Approximate values from a learned model for materials that may not exist.

formula, space group, functional, surface energy [J/m2]
trigonal Sc₄Mn₄Ga₂TeS₁₂(112̄0) surface, P3m1, ML-r²SCAN+rVV10, 0.84
monoclinic AgCa₈In₁₅Br₃₂(021) surface, Cm, ML-DFT-r2SCAN, 0.13
orthorhombic LaMg₂Bi₂(010) surface, Cmcm, ML-r²SCAN+rVV10, 0.62
rhombohedral KIn(CO₃)₂(0001) surface, R3̄c, ML-DFT-r2SCAN, 0.38